formula, symmetry, functional, adsorption energy of O by HSE06 [eV]
(001)-oriented orthorhombic AuB surface, "Immm, No. 71", an ML model of the study of adsorption in HSE06 (starting from r²SCAN's structures), 2.16